Compound & Symmetry & Case & Method & Remark & Result \\
\hline
NbTaN3 & No. 59 & - & ML-r2SCAN & - & plasma frequency ω_p 3.42 eV \\
Ta2Zn2O7(211) slab & No. 227 & - & ML-r2SCAN & - & E_vac − E_VBM 6.62 eV \\
a-Ga28Se72 & - & - & ML-r²SCAN+D3 & a learned potential made the glass & formation energy per atom (ΔE_f) -0.35 eV per atom \\
film of indium(101) on bismuth oxide (−101) & - & - & ML-r²SCAN+rVV10 with HSE06 band edges & - & Schottky barrier to the conduction band 1.21 eV \\
indium arsenide–a-Hf0.8Ge0.2O2 interface & - & - & ML-r²SCAN with hybrid band edges & a learned potential made the glass; this method failed a lab check & conduction-edge offset (insulator minus the semiconductor) 3.30 eV \\
Sr2BeSiH2 & P63/mmc & - & ML-r²SCAN+rVV10 & - & bulk modulus K 45.7 GPa \\
RhIn2Hf(210) slab & No. 225 & - & ML-r2SCAN & - & workfunction 4.18 eV \\
1L-SnS2/indium(101) interface & - & - & ML-r²SCAN+rVV10 with HSE06 band edges & this method failed a lab check & Schottky barrier to the conduction band 0.16 eV \\
Fe64Si17Ti6W13 metallic glass & - & - & ML-r2SCAN & a learned potential made the glass; the modulus is about 15% above a fully relaxed glass's & Young's modulus of elasticity 162 GPa \\
PdFe2S4 & No. 13 & neutral iron vacancy, Fe-rich chemical potentials & ML-r²SCAN+rVV10 & - & ΔE_f 2.04 eV \\
NiZnGa2Si3BN8 & Pc & - & ML-HSE06 & - & estimated bandgap 2.33 eV \\
Sc3RhO6 & Ia-3 & - & ML-HSE06 & - & electronic dielectric constant 4.64 \\
Pd2BaO3 & No. 141 & - & ML-r2SCAN & - & bulk modulus K 109 GPa \\
HfGe8Si3Se24 & P1 & (100) surface & ML-RPBE & - & RPBE adsorption energy of H 0.23 eV \\
C16H8S3 & Pmn21 & at 300 K & ML-r²SCAN+rVV10 & - & κ_L (isotopically pure) 2.24 W/m-K \\
HgBiTeI & No. 156 & - & ML-r²SCAN+rVV10 & - & effective mass of a hole (m*_h) 0.68 m₀ \\